Machine-learning estimates, not calculations

Calculations on Im-3m Na (100) with a P-3m1 Ta2C (01-11) overlayer with ML-predicted r2SCAN+rVV10 yield a work of separation per unit area of 1.1 J m-2. Calculations on I4/mmm Sr2TiO4 (001) with a R-3m Sr3V2O8 (01-12) overlayer with ML-predicted r2SCAN+rVV10 yield a work of separation per unit area of 0.77 J m-2. Calculations on Pm-3m CuAu3(110) on P42/mnm MoO2(100) with ML-predicted r2SCAN+rVV10 yield a work of separation per unit area of 1.11 J m-2. With ML-predicted r2SCAN+rVV10, we obtain for I-42m Ag2ZnSnS4 (001) with a Pnnm CrB4 (101) overlayer (remark: this method failed a lab check: work of separation) a work of separation per unit area of 1.04 J m-2. With ML-predicted r2SCAN+rVV10, we obtain for P-3m1 Sb2Te(0001) on I4/mmm La2BiO2(101) a work of separation per unit area of 0.93 J m-2. With ML-predicted r2SCAN+rVV10, we obtain for P-6m2 WC (10-11) with a P63/mmc Os (0001) overlayer a work of separation per unit area of 5.12 J m-2. With ML-predicted r2SCAN+rVV10, we obtain for Cmcm La3TaO7 (100) with a Fm-3m Rh (110) overlayer (remark: this method failed a lab check: work of separation) a work of separation per unit area of 1.35 J m-2. With ML-predicted r2SCAN+rVV10, we obtain for P3112 V6C5 (0001) with a P63/mcm Y5Ge3 (0001) overlayer a work of separation per unit area of 3.47 J m-2. Calculations on R32 Ni3S2 (21-31) with an I4/mmm MoSi2 (110) overlayer with ML-predicted r2SCAN+rVV10 yield a work of separation per unit area of 2.02 J m-2. With ML-predicted r2SCAN+rVV10, we obtain for Fd-3m ZnRh2O4 (100) with an I4/mmm SrGa4 (112) overlayer (remark: this method failed a lab check: work of separation) a work of separation per unit area of 3.3 J m-2. With ML-predicted r2SCAN+rVV10, we obtain for P-3m1 BaMg2As2 (10-11) with a R-3m Sr3P2O8 (01-12) overlayer a work of separation per unit area of 0.81 J m-2. With ML-predicted r2SCAN+rVV10, we obtain for Tl(0001) on Mo2N(100) (anti-anatase structure) (remark: this method has passed no lab check, and failed one on pairs that react) an interface separation energy of 1.63 J m-2.